compound & symmetry & system & method & remark & result \\
\hline
Zr3Te2Rh & P4/mmm & - & ML-r2SCAN meta-GGA & - & lowest plasmon frequency 16.9 eV \\
Cs₂Na₂Ag₃Hg₄As₆ & P3̄m1, no. 164 & - & ML-r2SCAN+rVV10 & - & average phonon wavenumber 102 cm^-1 \\
amorphous P57S43 & - & - & ML-r2SCAN+rVV10 & a learned potential made the glass & mean bond length 2.190 Å \\
YRhSn2 & Cmcm & - & ML-r2SCAN meta-GGA & - & elastic modulus c33 139 GPa \\
InBi₂RhF₁₂ & F4̄3m, no. 216 & - & ML-r2SCAN shifted to the HSE06 gap & - & direct absorption onset at α = 10 μm⁻¹ 5.49 eV \\
CaCrF₅ & P2₁/c, no. 14 & (112̄) facet & ML-r2SCAN+U & - & filled surface-state level above E_v 0.69 eV \\
SrAl & R3̄m, no. 166 & - & ML-r2SCAN meta-GGA & - & Im ε_inter at ħω = 2 eV 12.4 \\
CaNbGe₂O₇ & C2, no. 5 & at 300 K & ML-r2SCAN meta-GGA & - & volumetric specific heat at constant volume 2.38 MJ/(m³ K) \\
Ta3W4C3 & P-3m1 & - & ML-r2SCAN meta-GGA & - & minimum unscreened plasma frequency 4.05 eV \\
Y(IO4)3 & P63/m & - & ML-r2SCAN meta-GGA & - & valence-band separation E_v1 − E_v2 0.000 eV \\
ordered Sr₀.₂₅Ca₀.₇₅Zn₂ & P3m1, no. 156 & - & ML-r2SCAN meta-GGA & - & optical reflectivity R at 450 nm 66.3 % \\
ZrSn₉O₂₀ & C2/m, no. 12 & at 300 K & ML-r2SCAN meta-GGA & - & frequency ω at which the normalized cumulative κ_L reaches 50% 83.7 cm^-1 \\
CPoBr₆ & P6₃mc, no. 186 & - & ML-r2SCAN+rVV10 & - & E_coh 2.48 eV per atom \\
SbVO₃ & R3, no. 146 & - & ML-r2SCAN meta-GGA & - & Θ_CW 85 K \\
Li4AlNbO6 & C2 & - & ML-r2SCAN shifted to the HSE06 gap & - & direct absorption onset at α = 10 μm⁻¹ 5.68 eV \\
Zr₃Mn₄Hf₄ & P3̄m1, no. 164 & - & ML-r2SCAN meta-GGA & - & Fermi velocity v_F (rms) 1.98 ×10⁵ m/s \\
Lu₂Sb₂O & C2/m, no. 12 & - & ML-r2SCAN+rVV10 & - & Im ε_inter at ħω = 1 eV 8.8 \\
Mn₄GeBi & P4/nmm, no. 129 & - & ML-r2SCAN meta-GGA & - & Im ε_inter at ħω = 5 eV 9.0 \\
Rb₃WH₇ & P4₂/mnm, no. 136 & - & ML-r2SCAN meta-GGA & - & mean LO phonon frequency ω_LO 35.5 meV \\
Sr₆Cu₇Sn₂IF₁₃ & R3m, no. 160 & - & ML-r2SCAN meta-GGA & - & bare conduction-electron plasma energy E_p 2.07 eV \\
FeNi₃AlGe₃ & Pm, no. 6 & - & ML-DFT (PBEsol) & - & energy of the lowest non-ferromagnetic order relative to the ferromagnetic state -8 meV per magnetic atom \\
Fe₇₆B₁₈Co₆ metallic glass & - & - & ML-r2SCAN meta-GGA & a learned potential made the glass & mean coordination number 12.3 \\
tetragonal ZrSiS(001) on rhombohedral Cr₂O₃(011̄2), coincidence cell 2 & - & - & ML-r2SCAN+rVV10 & - & shortest interatomic distance across the interface 2.26 Å \\
K(XeF₂)₂(PF₆) & I4/mcm, no. 140 & - & ML-r2SCAN+rVV10 & - & E_CB2 − E_CB1 0.09 eV \\